crystal, symmetry, case, functional, remark, result
β-Al0.5In0.25Ga1.25O3/β-(AlxIn1−x)2O3 (x = 0.75) interface on a (−201) β-Al0.75Ga1.25O3 substrate, -, -, an ML model of a dielectric-dependent hybrid + SOC, this method failed a lab check, hole barrier from the first layer into the second 0.19 eV
RbDyO2 (10-11) [R-3m] covered by iron (111) [Im-3m], -, -, ML-r²SCAN+rVV10, this method failed a lab check, work of separation 1.05 J/m²
amorphous Ta62Cu38 oxide, -, -, ML-r²SCAN with HSE06's shift, a learned potential made the glass; this method failed a lab check, estimated Tauc gap 4.26 eV
Mg2VN2, Pmma, -, ML-r²SCAN, -, formation energy -0.97 eV/atom
Pn-3m Cu2O(111) on R-3c GaF3(01-12), -, -, ML-r²SCAN+rVV10 with HSE06 band edges, -, valence offset (film less substrate) 5.87 eV
YNb4Se8, Pnma, -, ML-r²SCAN, -, estimated band gap 0.00 eV
non-crystalline Se0.54Ge0.41Si0.05, -, -, ML-r²SCAN+D3, a learned potential made the glass, formation energy -0.18 eV/atom
Ca8PtGe15O40(10-1) slab, P2, from the bulk band edges, ML-r²SCAN, -, ionization potential 6.45 eV
P-3m1 CaMg2N2(0001) on P63/mmc WSe2(0001), -, -, ML-r²SCAN+rVV10, this method failed a lab check, work of separation 0.50 J/m²
non-crystalline Nb0.47La0.36Ti0.17Ox, -, -, ML-r²SCAN with HSE06's shift, a learned potential made the glass; this method failed a lab check, estimated Tauc gap 4.44 eV
Au2(SeO3)2(SeO4), Cmc21, gold-site calcium, ML-r²SCAN+rVV10 with HSE06 band edges, further charges may be stable, transition level above valence band (0/-1) 1.25 eV
Ca5FeSn6O18, P-1, -, ML-r²SCAN+U and HSE06, -, electronic permittivity 3.65
Mn3SnSb, C2/m, "neutral manganese monovacancy, Mn-rich regime", ML-r²SCAN, -, formation energy 0.27 eV
Ca2MgAs2, Cmc21, -, ML-HSE06 with spin-orbit coupling, -, estimated band gap 1.77 eV
non-crystalline Si0.5Al0.28Y0.22Ox, -, -, ML-r²SCAN, a learned potential made the glass, formation energy -3.17 eV/atom
"FeZr in contact with a-ZrO2, with 4.5 interfacial O atoms per nm²", -, -, ML-r²SCAN, a learned potential made the glass; this method failed a lab check, effective work function 3.65 eV
MoN, P63mc, (10-10) surface, "ML-BEEF-vdW, on RPBE's structures", -, adsorption energy of N by BEEF-vdW -0.57 eV
TaMn2Al6SiGe, P-3c1, -, ML-r²SCAN, -, formation energy -0.17 eV/atom
MnHgO2, R-3m, -, "ML-r²SCAN, quasi-harmonic to first order", -, mean linear thermal expansion at 300 K by r2SCAN 9.1 10⁻⁶/K
Mn8Fe3Si6Au3O2, Cmmm, -, ML-r²SCAN, -, estimated band gap 0.00 eV
TaSi2 on AlGaSb2(001), -, -, ML-r²SCAN, -, interface energy 1.62 J/m²
P6/mmm YSi2(11-20) on P63/mmc MoS2(0001), -, -, ML-r²SCAN+rVV10 with HSE06 band edges, this method failed a lab check, electron barrier 0.25 eV
ThBrCl3, Pnma, -, ML-r²SCAN, -, electron effective mass 17.9 m_e
ZnIrLa3, P-1, -, ML-r²SCAN+rVV10, -, shear modulus 13.9 GPa
amorphous Y67Hf33 oxynitride with 42% N, -, -, ML-r²SCAN+rVV10, a learned potential made the glass, density 6.60 g/cm³
crystalline Mo3NbN4 in contact with a-ZrO2, -, -, ML-r²SCAN, a learned potential made the glass, unrelaxed work of separation 2.30 J/m²
ZnGa3, P4/mmm, -, ML-r²SCAN, -, formation energy 0.14 eV/atom
AsP2, Pna21, phosphorus monovacancy, ML-HSE, further charges may be stable, transition level above valence band (0/-1) 0.76 eV
β-Ga2O3/β-(AlxGa1−x)2O3 (x = 0.75) interface on a (001) β-AlGaO3 substrate, -, -, an ML model of a dielectric-dependent hybrid + SOC, this method failed a lab check, hole barrier from the first layer into the second 0.29 eV
non-crystalline Se0.71As0.24Sb0.05, -, -, ML-r²SCAN+rVV10, a learned potential made the glass, formation energy -0.01 eV/atom
W7Se22, P1, -, ML-r²SCAN+rVV10, -, estimated band gap 1.18 eV
MgRh on InAlAs2(001), -, -, ML-r²SCAN with HSE06 band edges, this method failed a lab check, electron barrier 0.54 eV